Approximate values from a learned model (not calculations).

crystal  symmetry  method  WF [eV]
hexagonal Pa2IrRu3(11-20) surface  P63/m, #176  ML-r2SCAN+rVV10  3.87
rhombohedral Nb3Fe8Pt(0001) surface  R3m, #160  ML-r2SCAN  4.41
orthorhombic Sr3Pd3In(010) surface  Cmcm, #63  ML-PBEsol  2.36
tetragonal HfMn2Zn8Ag(001) surface  I4/mmm, #139  ML-r2SCAN  4.09